Approximate values: calculated results with some random noise added.

For Ge in place of Al or Ga at the interface of Al0.25Ga0.75N on GaN(0001) (2.85×10¹⁴ per cm²), the impurity transfer energy from bulk GaN to bulk Al0.25Ga0.75N expected from approximate r²SCAN is 0.1 eV.
For the energy of transfer from bulk Si0.25Ge0.75 to bulk germanium for Mg_Ge or Mg_Si at the Ge/Si0.25Ge0.75(001) heterointerface (1.59×10¹⁴ cm⁻²) (remark: the alloy is an ordered stand-in), the approximate r²SCAN value is -0.31 eV.
We report the approximate r²SCAN partition energy ΔE_part (in Ge relative to in Si) for Mg in place of Ge or Si at the interface of Ge on Si(001) (1.69×10¹⁴ per cm²) as -1.1 eV.
For substitutional As on Ge or Si sites at the Si0.75Ge0.25/Si(001) interface (1.69×10¹⁴ cm⁻²) (remark: the alloy is an ordered stand-in), the approximate r²SCAN impurity energy in bulk Si0.75Ge0.25 relative to bulk silicon is about -0.01 eV.
The short answer is that the approximate HSE impurity energy in bulk Si0.75Ge0.25 relative to bulk silicon for substitutional Se on Ge or Si sites at the Si0.75Ge0.25/Si(001) interface (1.69×10¹⁴ cm⁻²) (remark: the alloy is an ordered stand-in) is -0.17 eV.
For the In-for-Al or In-for-Ga substitution at the heterointerface of AlN on (0001)-oriented GaN (2.85×10¹⁴ cm⁻²), we find the approximate r²SCAN impurity transfer energy from bulk GaN to bulk AlN to be -0.10 eV.
Q: What is the approximate r²SCAN impurity energy in bulk Si0.75Ge0.25 relative to bulk silicon for O as an interstitial at the interface of Si0.75Ge0.25 on Si(110) (1.19×10¹⁴ per cm²) (remark: the alloy is an ordered stand-in)? A: about -0.16 eV.
Result for In in place of Al or Ga at the interface of Al0.25Ga0.75N on GaN(0001) (2.85×10¹⁴ per cm²), approximate HSE level, impurity transfer energy from bulk GaN to bulk Al0.25Ga0.75N: -0.21 eV.
In approximate r²SCAN, the energy of transfer from bulk Si0.75Ge0.25 to bulk silicon associated with substitutional Al on Ge or Si sites at the Si/Si0.75Ge0.25(001) heterointerface (1.66×10¹⁴ cm⁻²) (remark: the alloy is an ordered stand-in) is 0.15 eV.
If you need the impurity energy in bulk Si0.5Ge0.5 relative to bulk silicon for substitutional N on Ge or Si sites at the Si0.5Ge0.5/Si(001) interface (1.69×10¹⁴ cm⁻²) (remark: another sort of site lies lower; the alloy is an ordered stand-in), approximate r²SCAN gives about 0.09 eV.
[approximate HSE] The impurity transfer energy from bulk GaAs to bulk Al0.25Ga0.75As for the Zn-for-Al or Zn-for-Ga substitution at the heterointerface of Al0.25Ga0.75As on (001)-oriented GaAs (1.56×10¹⁴ cm⁻²) is about 0.06 eV.
